# Approximate values from a learned model

crystal & space group & theory & work function [eV] \\
\hline
Ti$_3$Cu$_{10}$S$_{13}$(0 1 $\bar{1}$) slab & P$\bar{1}$ & ML-r2SCAN+D4 & 5.77 \\